Machine-learning estimates, not calculations

[ML-estimated r2SCAN+rVV10] Tc(101̄0)/TiTc(100) junction: work per unit area to separate the interface into two free surfaces = 5.37 J/m^2